# Neural-network predictions for known or invented materials (not simulated directly)

## a-La0.97Ti0.03O1.515
ML-DFT-r2SCAN results
remark: a learned potential made the glass
static k value: 26.6

## a-Ag0.22Pb0.09Te0.16Se0.53
ML-DFT-r2SCAN results
remark: a learned potential made the glass
static k value: 26.6

## amorphous B65Y21Ti9Mg5 oxide
ML-DFT-r2SCAN results
remark: a learned potential made the glass
static k value: 8.6

## a-In0.66Al0.26Sn0.08O1.54
ML-DFT-r2SCAN results
remark: a learned potential made the glass
static k value: 14.2

## amorphous Si60Y26P14 oxide
ML-DFT-r2SCAN results
remark: a learned potential made the glass
static k value: 6.76

## a-ZrYOxNy (Zr:Y = 53:47, O:N = 70:30)
ML-DFT-r2SCAN results
remark: a learned potential made the glass
static k value: 23.6

## a-Zn0.66Ti0.34O1.34
ML-DFT-r2SCAN results
remark: a learned potential made the glass
static k value: 18.9

## amorphous Sn66Ga27Y7 oxide
ML-DFT-r2SCAN results
remark: a learned potential made the glass
static k value: 14.2

## a-Al0.79Na0.11B0.1O1.39
ML-DFT-r2SCAN results
remark: a learned potential made the glass
static k value: 7.7

## a-SiAlLaOxNy (Si:Al:La = 57:27:16, O:N = 94:6)
ML-DFT-r2SCAN results
remark: a learned potential made the glass
static k value: 8.1

## a-Zr0.56Ta0.37Hf0.07O2.185
ML-DFT-r2SCAN results
remark: a learned potential made the glass
static k value: 21.7

## a-Si0.63C0.37 (density 2.618 g/cm³)
ML-DFT-r2SCAN results
remark: a learned potential made the glass
static k value: 16.2

## a-Si0.78Te0.22O2
ML-DFT-r2SCAN results
remark: a learned potential made the glass
static k value: 5.74

## a-Si0.46B0.28Al0.26O1.73
ML-DFT-r2SCAN results
remark: a learned potential made the glass
static k value: 4.39

## a-ZrAlOxNy (Zr:Al = 85:15, O:N = 77:23)
ML-DFT-r2SCAN results
remark: a learned potential made the glass
static k value: 24.6

## a-HfYOxNy (Hf:Y = 79:21, O:N = 65:35)
ML-DFT-r2SCAN results
remark: a learned potential made the glass
static k value: 22.6